Surrogate-model predictions

At the ML-predicted HSE06 level, interstitially diffusing Ta carrying total charge +1 in zinc-blende CdTe shows an activation energy for migration of 1.06 eV. According to surrogate HSE06, Bi interstitial in the +1 charge state in quartz-type GeO2 has a long-range migration barrier of 0.88 eV. At the ML-estimated r2SCAN level, vacancy-mediated Re_Ga (V_Ga partner) [-4] in GaN (P63mc) (wurtzite) shows an energy barrier for diffusion (excluding formation) of 2.35 eV. According to ML-predicted r2SCAN, interstitial Ta atoms [+2] in zinc-blende ZnS has a migration barrier of 1.25 eV. According to estimated r2SCAN, Fe_int carrying total charge +3 in diamond has a migration enthalpy of 1.83 eV. According to ML-predicted r2SCAN, the C interstitial with charge 0 in ZrO2 (monoclinic) has a migration barrier of 2 eV. According to ML-predicted r2SCAN, the Cl_As–V_As complex in the +1 charge state in GaAs (zinc-blende) has a migration barrier of 2.57 eV. At the surrogate HSE06 level, interstitial Cr atoms [+2] in HfO2 (polar orthorhombic) shows a migration barrier of 2.97 eV. At the ML-predicted r2SCAN level, vacancy-mediated Ge diffusion in NiSi2 (Fm-3m) (fluorite-type, on Si's site, paired with a vacancy of Si) shows a hopping barrier for long-range diffusion of 1.59 eV. According to estimated r2SCAN, Mo_int(0) in HfSiO4 (I41/amd) (zircon-type) has a migration enthalpy of 0.9 eV. According to ML-estimated r2SCAN, interstitial Be in the +2 charge state in ZnSe (F-43m) (zinc-blende) has a diffusion barrier of 0.69 eV. According to estimated r2SCAN, Cl on the O site paired with a O vacancy carrying total charge +1 in garnet Y3Al5O12 has an activation energy for migration of 3.53 eV. At the surrogate HSE06 level, vacancy-mediated B_Y (V_Y partner) in the -3 charge state in Y2O3 (Ia-3) (bixbyite) shows a migration enthalpy of 2.09 eV. According to estimated HSE06, La interstitial in the +3 charge state in AlAs (F-43m) (zinc-blende) has an activation energy for migration of 1.54 eV. At the ML-r2SCAN level, the +2 state of Si interstitial in Al2O3 (θ-phase) shows a long-range migration barrier of 0.94 eV. According to ML-predicted r2SCAN, Sn atom at an interstitial site carrying total charge 0 in ZnTe (zinc-blende) has a migration energy of 0.74 eV.